These calculated values have been blurred a little, so none is exact

[approximate HSE06 hybrid DFT] bixbyite In2O3 [Ia-3], Ge on In's site next to Mg on In's site: association energy (energy cost of separating the pair) for Ge_In^• + Mg_In^× -> (Ge_In–Mg_In)^• = 0.24 eV
[approximate HSE06 hybrid DFT] A-type lanthanum(III) oxide, Si_La-N_O complex: association energy (energy cost of separating the pair) for Fermi energy at the conduction band edge = 0.53 eV
[approximate HSE06 hybrid DFT] alpha-quartz SiO2 [P3221], As on Si's site next to C on Si's site (remark: the host may rearrange around As_Si–C_Si(-1)): association energy (energy cost of separating the pair) for As_Si′ + C_Si^× -> (As_Si–C_Si)′ = 1.77 eV
[approximate HSE06 hybrid DFT] ZnTe [F-43m], Al on Zn's site next to interstitial H: association energy (energy cost of separating the pair) for Al_Zn^• + H_i^• -> (Al_Zn–H_i)^•• = -0.48 eV
[approximate HSE06 hybrid DFT] zinc-blende ZnSe [F-43m, No. 216], Va_Se-In_Zn complex: association energy (energy cost of separating the pair) for In_Zn^• + Va_Se^× -> (In_Zn–Va_Se)^• = 0.98 eV
[approximate HSE06 hybrid DFT] baddeleyite-type hafnium dioxide, Mg_Hf-In_Hf complex: association energy (energy cost of separating the pair) for In_Hf′ + Mg_Hf^× -> (In_Hf–Mg_Hf)′ = 0.21 eV
[approximate HSE06 hybrid DFT] α-stannous oxide [P4/nmm, No. 129], Va_Sn-Na_Sn complex: association energy (energy cost of separating the pair) for Fermi energy at mid-gap = -0.75 eV
[approximate HSE06 hybrid DFT] wurtzite GaN [P63mc], As on N's site next to Si on Ga's site: association energy (energy cost of separating the pair) for Fermi energy at the conduction band edge = 0.18 eV
[approximate HSE06 hybrid DFT] wurtzite aluminium nitride, Va_N-Si_Al complex: association energy (energy cost of separating the pair) for Si_Al^• + Va_N^• -> (Si_Al–Va_N)^•• = -0.7 eV
[approximate HSE06 hybrid DFT] cubic yttrium(III) oxide, Va_O-Va_O complex: association energy (energy cost of separating the pair) for neutral defects = -0.45 eV
[approximate HSE06 hybrid DFT] β-Si3N4 [P63/m], Al on Si's site next to Ge on Si's site: association energy (energy cost of separating the pair) for neutral defects = 0.06 eV
[approximate HSE06 hybrid DFT] periclase (magnesia), Va_Mg-Ti_Mg complex: association energy (energy cost of separating the pair) for Ti_Mg^•• + Va_Mg′′ -> (Ti_Mg–Va_Mg)^× = 1.84 eV
[approximate HSE06 hybrid DFT] corundum (aluminium oxide), Zr_Al-La_Al complex: association energy (energy cost of separating the pair) for La_Al^× + Zr_Al′ -> (La_Al–Zr_Al)′ = 0.81 eV
[approximate HSE06 hybrid DFT] 2H-molybdenum(IV) sulfide, Va_Mo-P_S complex (remark: P_S–v_Mo(-1) can rearrange into a lower defect; P_S–v_Mo can rearrange into a lower defect): association energy (energy cost of separating the pair) for P_S′ + Va_Mo^× -> (P_S–Va_Mo)′ = 0.97 eV
[approximate HSE06 hybrid DFT] HfZrO4 [Pc], Ta on Hf's site next to interstitial O, an ordered alloy (remark: the host may rearrange around Ta_Hf–O_i(+3); the host may rearrange around O_i(+2)): association energy (energy cost of separating the pair) for Ta_Hf^• + O_i^•• -> (Ta_Hf–O_i)^••• = -0.59 eV
[approximate HSE06 hybrid DFT] fluorite calcium difluoride, H_i-La_Ca complex: association energy (energy cost of separating the pair) for neutral defects = 3.76 eV
[approximate HSE06 hybrid DFT] monoclinic zirconium oxide, Ge_Zr-C_O complex (remark: some electrons of C_O–Ge_Zr(-4) may be the host's own): association energy (energy cost of separating the pair) for C_O′′ + Ge_Zr′′ -> (C_O–Ge_Zr)′′′′ = -0.68 eV
[approximate HSE06 hybrid DFT] rhombohedral lanthanum aluminum oxide [R-3c, No. 167], N_O-F_O complex: association energy (energy cost of separating the pair) for F_O^• + N_O^× -> (F_O–N_O)^• = 0.31 eV
[approximate HSE06 hybrid DFT] sinoite (disilicon dinitride oxide), H_i-N_O complex: association energy (energy cost of separating the pair) for Fermi energy at the conduction band edge = -0.77 eV
[approximate HSE06 hybrid DFT] diamond-cubic germanium, Bi_Ge-B_Ge complex: association energy (energy cost of separating the pair) for neutral defects = 1.46 eV
[approximate HSE06 hybrid DFT] boron nitride [F-43m, No. 216], C_N-C_B complex: association energy (energy cost of separating the pair) for neutral defects = 6.78 eV
[approximate HSE06 hybrid DFT] zinc-blende AlAs [F-43m], Be on Al's site next to C on As's site: association energy (energy cost of separating the pair) for Be_Al′ + C_As′ + h⁺ -> (Be_Al–C_As)′ = 0.11 eV
[approximate HSE06 hybrid DFT] zircon-type hafnium orthosilicate, Y_Hf-Si_Hf complex: association energy (energy cost of separating the pair) for Si_Hf′ + Y_Hf′ -> (Si_Hf–Y_Hf)′′ = 0.12 eV
[approximate HSE06 hybrid DFT] 4H-carborundum, Cl_C-As_Si complex: association energy (energy cost of separating the pair) for Fermi energy at mid-gap = 0.09 eV